AgPd$_3$Se$_4$ in P2/m by ML-r2SCAN meta-GGA -> energy of formation -0.3 eV per atom
R-3m Sr2NI(0001) on R-3m RbLaO2(10-14) by ML-r2SCAN+rVV10 with HSE06 band edges -> valence offset (film less substrate) -1.2 eV
Ta4Nb11Pt6 in Pmmn, (011) surface by ML-r2SCAN meta-GGA -> work function 4.1 eV
RbAu(110) (Pm$\bar{3}$m)/InP(100) (F$\bar{4}$3m) heterointerface by ML-r2SCAN+rVV10 with HSE06 band edges -> valence offset (film less substrate) 0.6 eV
Ca$_2$BiO$_4$ in Pbam by ML-r2SCAN meta-GGA -> bulk modulus 109 GPa
amorphous Si48Ni34Mg18 oxide by ML-r2SCAN meta-GGA (remark: a learned potential made the glass) -> static dielectric constant 7.0
Pnnm RuP2(101) on F-43m InAs(110) by ML-r2SCAN+rVV10 with HSE06 band edges -> valence offset (film less substrate) 0.1 eV
Sr3Al2O3(BO3)2 in Cmcm by ML-r2SCAN meta-GGA -> electronic permittivity by r2SCAN 2.7